A fitted model's guesses for possibly hypothetical materials

triclinic Cu$_2$Fe$_3$SbAs$_6$O$_{24}$ (P1) | ML-r2SCAN+U | splitting between the top valence band and the next same-spin band: 0.20 eV
orthorhombic Sn$_2$BaTe$_4$ (Cmcm) | ML-r2SCAN+rVV10 | intensity reflection coefficient at 633 nm: 45 %
tetragonal Au$_2$WCuFrF$_{16}$ (P4/mbm) | ML-r2SCAN shifted to the HSE06 gap | optical birefringence at 589 nm: 0.13
monoclinic Nb$_2$AgTe$_4$ (Pm) | ML-r2SCAN+rVV10 | phonon free energy at 200 K: -8 meV per atom